| Crystal | Space group | System | Functional | Remark | Result |
|---|---|---|---|---|---|
| PdTaTe3 | P21/m | neutral Te vacancy, Te-rich | ML-r²SCAN+rVV10 | - | energy of formation 1.7 eV |
| PdV15 | Pm-3m | - | ML-DFT (r2SCAN) | - | ħω_p 4.9 eV |
| rock-salt CdO(100)/orthorhombic Sb<sub>2</sub>S<sub>3</sub>(100) | - | - | ML-r²SCAN+rVV10 with HSE06 band edges | - | E<sub>v</sub>(CdO) - E<sub>v</sub>(Sb<sub>2</sub>S<sub>3</sub>) -0.5 eV |
| BaSr2Ni9 | I4/mmm | - | ML-DFT (r2SCAN) | - | bulk modulus K 79 GPa |
| R3m NiS(02-21) on P-31m CdAs2O6(10-12) | - | - | ML-r²SCAN+rVV10 with HSE06 band edges | this method failed a lab check | Φ<sub>Bn</sub> 0.8 eV |
| amorphous As22Ge14Se50S14 | - | - | an ML model of a learned potential | - | ρ<sub>mass</sub> 3.8 g/cc |
| LaVO<sub>4</sub> | I4<sub>1</sub>/amd | - | ML-DFT (r2SCAN) | - | static k value 12 |
| non-crystalline SiO<sub>2</sub>-B<sub>2</sub>O<sub>3</sub>-Al<sub>2</sub>O<sub>3</sub> (22.4 mol% B<sub>2</sub>O<sub>3</sub> and 9.2 mol% Al<sub>2</sub>O<sub>3</sub>, balance SiO<sub>2</sub>) | - | - | ML-r²SCAN with HSE06's shift | a learned potential made the glass; this method failed a lab check | estimated optical gap E<sub>opt</sub> from Tauc extrapolation 7.6 eV |